{"formula": "amorphous Si86Ti10Sc4 oxynitride with 10% N", "xc": "ML-HSE06", "remark": "a learned potential made the glass", "predicted gap with tail states [eV]": 3.83}
{"formula": "germanium-silicon-selenium-sulfur glass (6 at.% Ge, 9 at.% Si, 44 at.% Se and 41 at.% S)", "xc": "ML-r²SCAN+D3", "remark": "a learned potential made the glass", "predicted gap without tail states [eV]": 2.05}